Note: every value here is a machine-learned estimate of the named method's result; none was calculated or measured. Some random noise has been added.

The entry for F at an interstitial site at an interface site in the amorphous CaO/Si(001) stack (remark: an idealized interface; a learned potential made the glass) records the ML-estimated r2SCAN bulk-to-interface segregation energy as about -1.4 eV.
Evaluating the neutral complex binding energy for the nearest-neighbour configuration of the Be-on-Ge substitution and substitutional C on the Si site in SiGe, ordered as zinc blende (the real alloy is random) with ML-estimated HSE06 gives 0.3 eV.
At the ML-estimated r2SCAN level, the interfacial dopant segregation energy for the Hf interstitial at the interface between Zn and Si(111) (remark: an idealized interface) is -2.7 eV.
Our ML-estimated r2SCAN+rVV10 estimate of the relaxed adhesion energy (work per area to split the interface, minimized over which surface keeps the impurity) for the Pt(001)/delafossite-type PtCoO2(11-20) junction incorporating 3.5 O atoms per square nanometre (remark: this method has passed no lab check, and failed one on pairs that react) is 2.5 J/m2.
As for one Cu atom in an interstitial position paired with a single Fe atom replacing La at nearest-neighbour distance in rhombohedral LaAlO3, the pair dissociation energy (energy needed to split the neutral pair into isolated neutral defects) with ML-estimated HSE06 comes out at 3.1 eV.
As for rock salt-type ZrC(110) coated with Cu(001), with an amount of H equivalent to 0.25 ML at the boundary (remark: not checked against measurements), the relaxed film-substrate work of separation with ML-estimated r2SCAN comes out at about 2.33 J/m2.
The segregation energy (best interface site versus semiconductor bulk, negative values favour pile-up) obtained with ML-estimated r2SCAN for an interstitial Zr atom sitting between the Zr5Te4 film and the Si(110) surface (remark: an idealized interface) is -3.4 eV.
